{"formula": "C3H3O2N4Pu", "sg": "P-1", "xc": "ML-r²SCAN+rVV10", "predicted band gap [eV]": 1.0}